Predictions of a model fitted to DFT.

compound; symmetry; system; functional; remark; result
orthorhombic ScBiO3; Pnma; native scandium interstitial (Sc_i); ML-r2SCAN with HSE06 band edges; further charges may be stable; transition level above valence band (+1/0) 3.0 eV
YSiO3F; P-62c; -; ML-HSE06; -; electronic permittivity 2.8
tetragonal BeCd4Se5; I-4; temperature: 300; ML-r²SCAN; -; mean lattice thermal conductivity with one isotope of each element at 300 K by the Boltzmann equation in r2SCAN 4 W/(m K)
film of orthorhombic ScAlN2(100) [wurtzite (11-20)] on trigonal MgAl2C2(0001); -; -; ML-r2SCAN+rVV10; this method failed a lab check; work of separation 1.7 J/m²
Pt; -; dilute solid solution of magnesium; ML-r²SCAN; -; heat of solution from its element -2.6 eV
orthorhombic BiY3O6; Ibca; (011) surface plane; ML-r²SCAN; -; ionization energy 4.5 eV
tetragonal In4Be4MgS11; I422; -; ML-r2SCAN+rVV10; -; hole mass 1.2 m_e
ScPt on AlGaAs2(001); -; -; ML-r²SCAN; -; interface energy 0.4 J/m²
monoclinic WNa2O4; C2/c; (101) surface plane; ML-r²SCAN; -; ionization energy 6.5 eV
Nb(110)/single-layer SnO; -; -; ML-r2SCAN+rVV10 with HSE06 band edges; this method failed a lab check; electron barrier 1.6 eV
tetragonal RuMg2Y2; I4/mmm; -; ML-r²SCAN; -; plasma frequency 4.4 eV
monoclinic CdCuAgSiSe4; P2_1/c; -; ML-HSE06; -; predicted band gap 1.6 eV